Note: every value here is a machine-learned estimate of the named method's result; none was calculated or measured. Some random noise has been added.

If surrogate r2SCAN is used for Bi(0001) bonded to ζ-Fe2N-type Mo2C(111) with 1 ML of N in between (remark: not checked against measurements), the resulting interfacial work of separation (both surfaces relaxed, impurity retained by the one that binds it more strongly) is 0.3 J/m2.
This section concerns the Nb(110)/Ti-ended 211 MAX-type Ti2AlN(0001) interface after the addition of 2.6 atoms of C per square nanometre (remark: not checked against measurements), whose relaxed work of separation (impurity left on the energetically preferred surface) in surrogate r2SCAN is 4.8 J/m².
The surrogate HSE06 functional places the binding energy (cost of moving the two defects far apart, all species neutral) for a pair of adjacent defects in germanium comprising a single Na interstitial and the Zn_i defect at 1.0 eV.
The surrogate r2SCAN number for the relaxed interfacial work of separation of an interface holding 6.5 F atoms per square nanometre between Ru(0001) and HfO2(001) (tetragonal zirconia structure) (remark: not checked against measurements) is 2.0 J/m².
Checked the surrogate HSE06 complex binding energy (sum of the two neutral formation energies minus that of the neutral pair) for P occupying one Ge site as a nearest neighbour of C occupying one Ge site in SiGe and got 0.2 eV.
